# Machine-learning estimates for possibly hypothetical materials (not first-principles results)

When amorphous Si57P34B9 oxide is calculated with ML-r2SCAN+rVV10 (remark: a learned potential made the glass), the density is 2.32 g/cc.